ML-r²SCAN+rVV10 gives V2AlC (0001) (P63/mmc) covered by Mg2Si (110) (Fm-3m), fit 2 (remark: this method failed a lab check) a work of separation of 3.12 J/m^2.